| Crystal | Symmetry | Case | Theory | Remark | Result |
|---|---|---|---|---|---|
| Ga2O3 | R-3c | substitutional magnesium on the gallium site (Mg_{Ga}) | ML-r2SCAN with HSE06 band edges | further charges may be stable | acceptor ionization energy (0/−1) 1.0 eV |
| bct In(110) deposited on rhombohedral GeSb2Te4(0001) | - | - | ML-r2SCAN+rVV10 with HSE06 band edges | this method failed a lab check | n-SBH -0.1 eV |
| In7GaO12 | C2/c | N on O's site | ML-HSE06 hybrid DFT | further charges may be stable | acceptor ionization energy (0/−1) 1.8 eV |
| KBe2Ga4Si8O24 | C2/m | - | ML-r2SCAN meta-GGA | - | formation enthalpy -2.7 eV atom⁻¹ |
| BaZr4As6O24 | R-3 | neutral zirconium-site vacancy (V_{Zr}), zirconium chemical potential at its upper limit | ML-r2SCAN meta-GGA | - | E_form 16.3 eV |
| Si–Mg–O glass (31.7 at.% Si, 2.4 at.% Mg and 65.9 at.% O) | - | - | ML-r2SCAN meta-GGA | a learned potential made the glass | per-atom formation energy -2.9 eV atom⁻¹ |
| TiCs3Br6 | C2/c | - | ML-r2SCAN+U+rVV10 | - | predicted electronic band gap 1.7 eV |
| YSiSe glass (atomic ratio Y:Si:Se = 19:60:21) | - | - | ML-r2SCAN+rVV10 | a learned potential made the glass | energy of formation ΔE_f -0.5 eV atom⁻¹ |
| In14S15 | P-1 | - | ML-HSE06 hybrid DFT | - | ε_∞ 8 |
| In0.8125Ga0.1875As0.6875P0.3125/Al0.5Ga0.5As on In0.125Al0.875As(001) | - | - | ML-HSE06 + spin-orbit coupling | this method failed a lab check | electron barrier from In0.8125Ga0.1875As0.6875P0.3125 into Al0.5Ga0.5As 0.8 eV |
| Pb2UO10Nb2 | P-1 | - | ML-r2SCAN meta-GGA | - | direction-averaged phonon thermal conductivity of the isotopically pure crystal at 300 K from the Boltzmann transport equation with r2SCAN 1.5 W/(m K) |
| NaV6O11 | Cmc21 | neutral O vacancy, O-rich | ML-r2SCAN+U | - | E_form 4.4 eV |
| TbNb2Ga3Cu2Ni | Cmcm | - | ML-r2SCAN meta-GGA | - | formation enthalpy -0.4 eV atom⁻¹ |
| Ag2MgGeS4 | I-4 | Cl on S's site, in the growth that favours it most | ML-r2SCAN with HSE06 band edges | further charges may be stable | defect formation energy at mid-gap 1.1 eV |
| interface of In0.375Al0.4375Ga0.1875As with InxAl1−xAs (x = 0.3125), strained to AlAs0.25Sb0.75 (001) | - | - | ML-HSE06 + spin-orbit coupling | this method failed a lab check | hole barrier from In0.375Al0.4375Ga0.1875As into In0.3125Al0.6875As 0.1 eV |
| Pb3SrNa4S6 | C2 | (1 0 -1) facet | ML-r2SCAN meta-GGA | - | specific surface energy 0.3 J m⁻² |
| NaSeF5 | Pnma | - | ML-r2SCAN meta-GGA | - | formation enthalpy -2.2 eV atom⁻¹ |
| P63mc CdSe(10-10) on Immm K2PdSe2(011) | - | - | ML-r2SCAN+rVV10 with HSE06 band edges | - | hole barrier from CdSe into K2PdSe2 -0.5 eV |
| IrAg3 | Cmmm | (111) surface | ML-r2SCAN meta-GGA | - | work function 4.7 eV |
| AuSn4AgCuIn | P1 | - | ML-r2SCAN meta-GGA | - | predicted electronic band gap 0.0 eV |
| amorphous As7Ge9Si7S77 | - | - | ML-r2SCAN+D3 | a learned potential made the glass | predicted band gap (tail states excluded) 2.5 eV |
| InSi6 | Cmcm | - | ML-r2SCAN meta-GGA | - | electron-phonon resistivity at 300 K 31 μΩ-cm |
| U3Ca8Te5O32 | P-1 | - | ML-r2SCAN meta-GGA | - | direction-averaged phonon thermal conductivity of the isotopically pure crystal at 300 K from the Boltzmann transport equation with r2SCAN 2.9 W/(m K) |
| Cu2LaSi2 | I4/mmm | neutral copper-site vacancy (V_{Cu}), copper chemical potential at its upper limit | ML-r2SCAN meta-GGA | - | E_form 1.3 eV |